Machine-learning estimates, not calculations

Calculations on interstitial Si diffusion in ZrO2 [P21/c] (monoclinic, charge +2) with ML-estimated r2SCAN yield an energy barrier for diffusion (excluding formation) of 2.6 eV.
With estimated r2SCAN, we obtain for the 0 state of Si on the O site paired with a O vacancy in In2O3 [Ia-3] (bixbyite) a rate-limiting migration barrier of 2.52 eV.
Calculations on Ga hopping via vacancies in TiC [Fm-3m] (rock-salt, on C's site, paired with a vacancy of C) with ML-predicted r2SCAN yield a long-range migration barrier of 4.94 eV.
With ML-predicted HSE06, we obtain for Zr on B moving with a neighbouring V_B [-1] in zinc-blende BAs a migration barrier of 3.72 eV.
Calculations on Sn_Ga–V_Ga pair [-1] in zinc-blende GaSb with ML-predicted r2SCAN yield a migration enthalpy of 1.73 eV.
With ML-estimated r2SCAN, we obtain for W_Zn with a neighbouring V_Zn in charge state 0 in zinc-blende ZnSe a diffusion barrier of 1.92 eV.
Calculations on interstitially diffusing Ta, q = +5 in GaN (wurtzite) with estimated r2SCAN yield an energy barrier for diffusion (excluding formation) of 1.84 eV.
Calculations on Ta_Si bound to a nearest-neighbour Si vacancy in the +2 charge state in 3C-SiC with ML-predicted r2SCAN yield a migration barrier of 5.84 eV.
With ML-HSE06, we obtain for diffusing Co interstitials [+3] in Al2O3 (θ-phase) a migration barrier of 1.37 eV.
With estimated HSE06, we obtain for Se on the O site paired with a O vacancy in the +2 charge state in TiO2 (anatase) a migration barrier of 2.2 eV.
Calculations on the Fe_Si–V_Si complex, q = +2 in Si (diamond-cubic) with surrogate r2SCAN yield a migration barrier of 1.48 eV.
With ML-predicted r2SCAN, we obtain for the 0 state of vacancy-assisted W on Be sites (with V_Be) in BeO [P63mc] (wurtzite) an activation energy for migration of 2.78 eV.
With surrogate r2SCAN, we obtain for Be on the Hf site paired with a Hf vacancy with charge -6 in HfO2 [Pca21] (polar orthorhombic) a migration barrier of 1.89 eV.
Calculations on the -1 state of H(i) in zinc-blende ZnTe with ML-predicted r2SCAN yield a rate-limiting migration barrier of 0.86 eV.
With surrogate HSE06, we obtain for Au_i, q = 0 in orthorhombic Si2N2O a migration barrier of 0.53 eV.
Calculations on the +1 state of Co_i in ZnO (wurtzite) with surrogate r2SCAN yield a migration barrier of 0.74 eV.
With ML-r2SCAN, we obtain for beryllium hopping via vacancies in BN [F-43m] (zinc-blende, on B's site, paired with a vacancy of B, charge -4) a migration barrier of 2.92 eV.
With ML-HSE06, we obtain for substitutional Bi on the C sublattice diffusing with a C vacancy [+1] in diamond a migration barrier of 11.13 eV.
Calculations on Fe on interstitial sites in the +1 charge state in bixbyite Sc2O3 with estimated r2SCAN yield a migration enthalpy of 0.98 eV.
Calculations on interstitially diffusing Ta carrying total charge +1 in HfSiO4 (zircon-type) with ML-estimated r2SCAN yield a rate-limiting migration barrier of 0.7 eV.
Calculations on the +3 state of the interstitial Cr atom in CdTe [F-43m] (zinc-blende) with ML-estimated HSE06 yield a migration barrier of 0.97 eV.
With estimated r2SCAN, we obtain for vacancy-assisted Cl on O sites (with V_O) carrying total charge +1 in Y3Al5O12 (garnet) a migration barrier of 3.53 eV.